A fitted model's guesses (not calculations)

When (Dy,Y)O_x-inserted amorphous SiO2/HfO2 at a cation dose of 3.6×10¹⁴ cm⁻² (50% Dy, 50% Y) is calculated with ML-DFT-r2SCAN (remark: a learned potential made the glass; this method failed a lab check; the HfO2 is largely crystalline), the threshold voltage shift ΔV_th is -0.390 V.